Estimates for ideal, clean interfaces

* film of Cmcm NiB (111) on Fm3̄m Ag (110): ML-r2SCAN+rVV10 ideal work of separation 2.2 J/m^2
* film of Fd3̄m LaNi₂ (100) on Fm3̄m PrH₂ (110): ML-r2SCAN+rVV10 ideal work of separation 1.7 J/m^2
* film of Fm3̄m Co₂FeAl (100) on Fm3̄m BaS (100): ML-r2SCAN+rVV10 (remark: this method failed a lab check: work of separation) ideal work of separation 1.2 J/m^2
* film of Cmcm V₂B₃ (111) on Pm3̄m PaIr₃ (100): ML-r2SCAN+rVV10 ideal work of separation 4.3 J/m^2
* film of Fm3̄m YSb (100) on Fm3̄m SrS (100): ML-r2SCAN+rVV10 (remark: this method failed a lab check: work of separation) ideal work of separation 1.1 J/m^2
* film of P6₃/mmc WSe₂ (0001) on Pm3̄m KZnF₃ (110): ML-r2SCAN+rVV10 ideal work of separation 0.3 J/m^2
* Ag(111) on ScPO4(100) (zircon structure): ML-r2SCAN+rVV10 (remark: this method failed a lab check: a work of adhesion's change between two substrates) ideal work of separation 0.6 J/m^2
* P63/mmc WSe2(0001) on P63/mmc GaS(0001): ML-r2SCAN+rVV10 ideal work of separation 0.3 J/m^2
* film of I4/mcm Zr₂Ni (101) on Pm3̄m TbHg (100): ML-r2SCAN+rVV10 ideal work of separation 3 J/m^2
* film of Immm V₃B₄ (001) on Fmmm Rb₂P₃ (001): ML-r2SCAN+rVV10 (remark: this method failed a lab check: work of separation) ideal work of separation 0.4 J/m^2
* film of Fm3̄m TbTe (100) on Immm Li₂PdO₂ (001): ML-r2SCAN+rVV10 (remark: this method failed a lab check: work of separation) ideal work of separation 0.8 J/m^2
* film of Fm3̄m NdSe (100) on P3̄m1 MgAl₂C₂ (0001): ML-r2SCAN+rVV10 (remark: this method failed a lab check: work of separation) ideal work of separation 1 J/m^2
* I4/mcm Mo2B(001) on Fm-3m AgBr(100): ML-r2SCAN+rVV10 (remark: this method failed a lab check: work of separation) ideal work of separation 1.8 J/m^2
* P63/mmc Ti3SiC2(0001) on Pm-3m HoTl(110): ML-r2SCAN+rVV10 ideal work of separation 3.2 J/m^2
* K (110)/BaSO₄ (100) interface: ML-r2SCAN+rVV10 (remark: this method failed a lab check: a work of adhesion's change between two substrates) ideal work of separation 0.8 J/m^2
* Fm-3m Ir(100) on P63/mmc Ti2GaN(10-11): ML-r2SCAN+rVV10 ideal work of separation 4.9 J/m^2
* film of Pa3̄ PdAs₂ (100) on I4/mmm NbGa₃ (001): ML-r2SCAN+rVV10 ideal work of separation 2.2 J/m^2
* film of Pm3̄m NdHg (110) on R3̄c GaF₃ (011̄2): ML-r2SCAN+rVV10 (remark: this method failed a lab check: work of separation) ideal work of separation 1.9 J/m^2
* film of I4̄2d CuInS₂ (101) on P2₁/m Zn₃Mo₂O₉ (001): ML-r2SCAN+rVV10 ideal work of separation 0.7 J/m^2
* Fm-3m Li2S(110) on Fm-3m NaCl(110): ML-r2SCAN+rVV10 ideal work of separation 0.8 J/m^2
* Zr (0001)/Si-ended Mo₅Si₃ (110) interface: ML-r2SCAN+rVV10 (remark: this method has passed no lab check, and failed one on pairs that react) ideal work of separation 3.7 J/m^2
* film of I4/mmm ZrH₂ (101) on Pm3̄m RuAl (110): ML-r2SCAN+rVV10 ideal work of separation 3.4 J/m^2
* Os (0001)/baddeleyite-structured ZrO₂ (111) interface: ML-r2SCAN+rVV10 (remark: this method failed a lab check: a work of adhesion's change between two substrates) ideal work of separation 1.6 J/m^2
* La(001) on TaSi2(10−11) (C40 structure): ML-r2SCAN+rVV10 (remark: this method has passed no lab check, and failed one on pairs that react) ideal work of separation 2.7 J/m^2